Machine-learning estimates

molybdenum disilicide-type MoSi2(001)–Li(110) interface by ML-r2SCAN+rVV10 (remark: this method failed a lab check) → interfacial cleavage energy 2.32 J/m^2
α-MoB-type WB(112)–NiAl(110) interface by ML-r2SCAN+rVV10 (remark: this method failed a lab check) → interfacial cleavage energy 3.47 J/m^2